# ML estimates for materials that may not exist

Calculations on triclinic KSc$_3$In$_3$(NO$_2$)F$_{20}$ (P$\bar{1}$, no. 2) with ML-r2SCAN yield an estimated energy gap of 4.0 eV.